# Machine-learning estimates for materials that may not exist

We ran ML-r2SCAN on Y3Sc6Ir3Ru10 [No. 139] and found that its estimated E_g (with SOC) is 0.0 eV. We ran ML-r2SCAN+U on S2P2O7 [No. 12] and found that its estimated change in band gap per unit volumetric strain is 0.3 eV. When AgNb2C2 [C2/c] is calculated with ML-r2SCAN, the optical absorption per unit volume of a small spherical particle in water between 400 and 700 nm is 15 μm²/μm³. We ran ML-r2SCAN on a (11-1) slab of TaIn5Co6Si3 [No. 2] and found that its azimuthally averaged tensile surface stress is 1.6 N/m.